All results below come from a machine-learned surrogate that estimates what the named method would give; none is a calculation or measurement. Some random noise has been added.

With exchange and correlation described by surrogate r2SCAN meta-GGA, the relaxed work of separation (impurity left on the energetically preferred surface) for the Ni(001)-on-Y$_2$SiO$_5$(001) interface carrying S at 6.2 atoms per nm² (remark: not checked against measurements) is 0.30 J/m^2.
Based on surrogate HSE06 hybrid DFT, the binding energy (positive if they attract) (between neutral defects) for a nearest-neighbor As_Se–Ni_i pair in 2H-tungsten diselenide is estimated at about 1.5 eV.
In the case of C on Zn's site next to Mo on Zn's site in zinc-blende ZnS (F-43m), the binding energy (positive if they attract) (between neutral defects) from surrogate HSE06 hybrid DFT is 1.4 eV.
For one Ta atom in an interstitial position at the HfSn/Ge(001) interface (remark: an idealized interface), the interface segregation energy (lowest-energy interface site minus semiconductor bulk site) at the surrogate r2SCAN meta-GGA level of theory is about -3.56 eV.
Turning to Ag(111) deposited over B at a dose of 1.2e15 cm^-2 on Ta$_3$N$_5$(011) (remark: not checked against measurements), the surrogate r2SCAN meta-GGA separation energy per unit area (after relaxation, impurity kept on the side that minimizes the energy) amounts to 1.1 J/m^2.
Checked the surrogate HSE06 hybrid DFT pairing energy (neutral defects, isolated defects minus complex) for interstitial Cu next to interstitial W in diamond-cubic Ge (Fd-3m) and got 0.6 eV.
With exchange and correlation described by surrogate HSE06 hybrid DFT, the binding energy (positive if they attract) (between neutral defects) for a Pd–Sc defect pair (Pd_i–Sc_i) in zinc-blende SiGe (F-43m, no. 216, ordered alloy structure) is 0.64 eV.
The entry for an interface between CoSi and SiGe(110) containing interstitial F (remark: an idealized interface) records the surrogate r2SCAN meta-GGA segregation energy (negative when the best interface site is more stable than a site inside the semiconductor) as -1.2 eV.
The surrogate r2SCAN meta-GGA prediction for the impurity-modified work of separation of Pd(111) on PtCoO$_2$(11$\bar{2}$0) with B at a coverage of 0.78 ML trapped beneath the film (remark: not checked against measurements) is 2.4 J/m^2.
Q: What is the surrogate r2SCAN meta-GGA work of separation for Pd(001) in contact with SrMoO$_3$(110) across an interface containing 10.1 atoms of Al per square nanometre (remark: not checked against measurements)? A: 2.14 J/m^2.
[surrogate r2SCAN meta-GGA] The interfacial segregation energy for the NiB (relaxed from COD 9008947)/Si(110) interface with a single Mo interstitial (remark: an idealized interface) is -2.6 eV.
